Estimates for ideal, clean interfaces

compound	functional	remark	work of separation [J/m²]
Ti$_4$O$_5$ (100) (I4/m) with a TaMoN (001) (P4/nmm) overlayer	surrogate r2SCAN+rVV10	-	1.93
IrO$_2$ (100) (P4$_2$/mnm) with a CoSn (0001) (P6/mmm) overlayer	surrogate r2SCAN+rVV10	-	3.18
ZnGeAs$_2$ (110) (I$\bar{4}$2d) with a Co$_2$MnGe (111) (Fm$\bar{3}$m) overlayer	surrogate r2SCAN+rVV10	this method failed a lab check: work of separation	2.63
NaErS$_2$ (10$\bar{1}$4) (R$\bar{3}$m) with a PbI$_2$ (0001) (P6$_3$mc) [4H polytype] overlayer	surrogate r2SCAN+rVV10	-	0.23
BaPdS$_2$ (110) (Cmcm) with an AgCoO$_2$ (10$\bar{1}$0) (P6$_3$/mmc) overlayer	surrogate r2SCAN+rVV10	-	0.83
TaAs (001) (I4$_1$md) with a TiAl$_3$ (001) (I4/mmm) overlayer	surrogate r2SCAN+rVV10	-	4.39
TaSe$_3$ (10$\bar{1}$) (P2$_1$/m) with a Ru (0001) (P6$_3$/mmc) overlayer	surrogate r2SCAN+rVV10	-	1.39
ScSi (010) (Cmcm) with a HoTe (100) (Fm$\bar{3}$m) overlayer	surrogate r2SCAN+rVV10	-	1.2